Neither calculated nor measured, every value below is a machine-learned model's estimate of what the named method would find. Some random noise has been added.

Note on Ir(111) deposited over 2.1 atoms/nm² of Al on Ni$_2$B(101) (remark: this method has passed no lab check, and failed one on pairs that react): work of separation with surrogate r²SCAN+rVV10 is 4.1 J m⁻².
With exchange and correlation described by surrogate DFT-HSE06, the complex binding energy (neutral pair from neutral constituents, isolated defects minus complex) for Sb on O's site next to Si on La's site in hexagonal La2O3 (P-3m1) is 3.7 eV.
Entry for the Ga_La-B_i associate in rhombohedral perovskite LaAlO3: surrogate DFT-HSE06 pair binding energy (neutral pair from neutral constituents, positive = bound) = 4.36 eV.
If you need the binding energy (positive if they attract) (between neutral defects) for a pair made of a substitutional Ag impurity and a substitutional C impurity in Ge, surrogate DFT-HSE06 gives 0.4 eV.
The surrogate DFT-r2SCAN result for the segregation energy (negative when the best interface site is more stable than a site inside the semiconductor) of a substitutional Te atom sitting between the ErGa$_2$ film and the SiGe(100) surface (remark: an idealized interface) is -2.2 eV.
In this work, the stepwise interstitial binding energy for the complex formed when the Ag_i defect joins the C4V cluster in diamond cubic Si (remark: all defects neutral) at the surrogate DFT-HSE06 level is 4.0 eV.
Note on a vacancy with two S and two Ge on neighbouring lattice sites in Si: total binding energy (energy released on assembling the neutral cluster from isolated neutral defects) with surrogate DFT-HSE06 is 6.6 eV.
For the film-substrate work of separation (including relaxation, with the impurity remaining on the surface where it is more stable) for a layer of Sn(100) on a substrate of ZrSiO$_4$(101) with F at an areal density of 12.5 nm^-2 sandwiched between them (remark: not checked against measurements), the surrogate DFT-r2SCAN value is about 1.5 J m⁻².
Our surrogate DFT-r2SCAN estimate of the energy of segregation (dopant at the optimal interface site minus dopant in the semiconductor) for the Ga_Si substitutional defect where Ga meets Si(111) (remark: an idealized interface) is -0.6 eV.
Surrogate DFT-r2SCAN bulk-to-interface segregation energy for the N-on-Si substitution where Pt$_2$Ge meets Si(111) (remark: an idealized interface): -1.4 eV.
Estimated binding energy of the complex for neutral pair from neutral constituents (positive means attraction) for a N–Zr defect pair (N_Ge–Zr_Si) in zinc-blende GeSi (chemically ordered alloy) (surrogate DFT-HSE06): 2.5 eV.
For the interstitial binding energy (relative to the existing neutral cluster and a distant neutral interstitial, positive if bound) of interstitial S bound to a vacancy decorated with four S on adjacent substitutional sites in diamond-cubic germanium (#227), surrogate DFT-HSE06 yields 1.9 eV.
